Estimates for ideal, clean interfaces

Compound, Theory, Remark, Work of separation W_sep [J m⁻²]
P63/mcm Y5Si3(0001) on Pm-3m LuPd(111), ML-r2SCAN+rVV10, -, 2.8
TiC(100)/Cs2TeBr6(100) interface, ML-r2SCAN+rVV10, this method failed a lab check: work of separation, 0.2
P6/mmm TaB2(10-12) on I41/amd Mo2N(001), ML-r2SCAN+rVV10, -, 4.5
P63/mmc Lu(0001) on P-3m1 Co2AlSi2(0001), ML-r2SCAN+rVV10, -, 3.7
Au(001) bonded to WSi-terminated W5Si3-structured W5Si3(110), ML-r2SCAN+rVV10, "this method has passed no lab check, and failed one on pairs that react", 3.4
Be(0001) bonded to TaN-terminated ε-Fe2N-structured Ta2N(11−21), ML-r2SCAN+rVV10, "this method has passed no lab check, and failed one on pairs that react", 3.7
CoAl(110) bonded to CrB-structured VB(111), ML-r2SCAN+rVV10, "this method has passed no lab check, and failed one on pairs that react", 4.5
TmIn3(100)/PrOI(001) interface, ML-r2SCAN+rVV10, this method failed a lab check: work of separation, 0.4
Sc3InN(111)/CrBr3(0001) interface, ML-r2SCAN+rVV10, this method failed a lab check: work of separation, 1.4
P63/mmc Hf(10-10) on P6/mmm CoSn(10-10), ML-r2SCAN+rVV10, -, 3.9
K2PdCl4(100)/LaNbO4(22-1) interface, ML-r2SCAN+rVV10, -, 0.4
I4/mcm BaTe2(100) on R-3m RbSmSe2(0001), ML-r2SCAN+rVV10, -, 0.4
MgAg(100)/ZnGeN2(010) interface, ML-r2SCAN+rVV10, this method failed a lab check: work of separation, 2.1
KYS2(10-14)/OsP2(101) interface, ML-r2SCAN+rVV10, -, 0.9
Dy(10-10)/SrAl4O7(100) interface, ML-r2SCAN+rVV10, this method failed a lab check: work of separation, 1.8
Al(111) bonded to CrB-structured YSi(111), ML-r2SCAN+rVV10, "this method has passed no lab check, and failed one on pairs that react", 1.7
YNi2(110)/TaO2(100) interface, ML-r2SCAN+rVV10, -, 2.4
Fm-3m ThGe(100) on Pnnm Pd2B(010), ML-r2SCAN+rVV10, -, 2.5
Cu(001) bonded to W-terminated tungsten carbide-structured WC(0001), ML-r2SCAN+rVV10, "this method has passed no lab check, and failed one on pairs that react", 4.5
VP(10-10)/Ca4Al6O13(100) interface, ML-r2SCAN+rVV10, this method failed a lab check: work of separation, 0.8
P63/mmc Sc2O2S(0001) on Pnma BaI2(001), ML-r2SCAN+rVV10, -, 0.3
Ta(110) bonded to SiO2(101) (α-cristobalite type), ML-r2SCAN+rVV10, this method failed a lab check: a work of adhesion's change between two substrates, 0.9
cubic NbN(100)/TaAs2(20-1) interface, ML-r2SCAN+rVV10, -, 1.6
TmAu(110)/RuB2(110) interface, ML-r2SCAN+rVV10, -, 3.2